At the ML-r2SCAN+rVV10 level, InGeSe (space group Cm) shows a hole mass of 0.3 m_e. According to ML-r2SCAN+U, TlBO₃ (space group Pnma) has a hole mass of 2.4 m_e. According to ML-r2SCAN+rVV10, InTl₃O₃ (space group P2₁/m) has a hole mass of 0.8 m_e. According to ML-r2SCAN, Sc3AsSe6 (space group C2/c) has a hole mass of 0.8 m_e. According to ML-r2SCAN+U, IrNiNa₂O₄ (space group P2/m) has a hole mass of 2.3 m_e. At the ML-r2SCAN+rVV10 level, MnN₂Br₂ (space group P6₃/m) shows a hole mass of 5 m_e. At the ML-r2SCAN+rVV10 level, WCdKTe₂Cl₃ (space group P3) shows a hole mass of 1.8 m_e. At the ML-r2SCAN+U level, IrGaTiO₆ (space group C2/c) shows a hole mass of 3.0 m_e. According to ML-r2SCAN+rVV10, Ag₃FrTeBr₂ (space group P1) has a hole mass of 0.9 m_e. According to ML-r2SCAN+rVV10, ordered Bi₂Te₂.₅S₀.₅ (space group Cm) has a hole mass of 0.31 m_e. At the ML-r2SCAN+rVV10 level, InGaI4 (space group P21/m) shows a hole mass of 1.3 m_e. At the ML-r2SCAN+rVV10 level, C6H13Cl2NO2PtTe (space group P-1) shows a hole mass of 9 m_e. According to ML-r2SCAN+rVV10, Cs₂GeBr₄ (space group P6₃22) has a hole mass of 0.7 m_e. According to ML-r2SCAN+U, RbGa3Cu4O7 (space group P-1) has a hole mass of 4 m_e. At the ML-r2SCAN+U level, Mo₃Li₄O₈ (space group C2) shows a hole mass of 5 m_e. At the ML-r2SCAN+rVV10 level, CaSrBaP₂ (space group Cmc2₁) shows a hole mass of 0.8 m_e.